Machine-learning estimates, not calculations

wurtzite GaN (space group P6_3mc), Li–Sn defect pair (LiGa–SnGa) | surrogate HSE06 | binding energy (energy cost of separating the pair) for Li_Ga^2- + Sn_Ga^+ -> (Li_Ga–Sn_Ga)^- 1.01 eV
sapphire (Al2O3), C–vacancy defect pair (CO–VAl) | estimated HSE06 | binding energy (energy cost of separating the pair) for C_O^0 + V_Al^3- -> (C_O–V_Al)^3- 0.4 eV
β-Si3N4, As–H defect pair (As_Si–H_i) | estimated HSE06 | binding energy (energy cost of separating the pair) for As_Si^+ + H_i^- -> (As_Si–H_i)^0 1.71 eV
3C-SiC (space group F-43m), Be on Si's site next to interstitial Na | surrogate HSE06 | binding energy (energy cost of separating the pair) for Be_Si^- + Na_i^+ -> (Be_Si–Na_i)^0 1.1 eV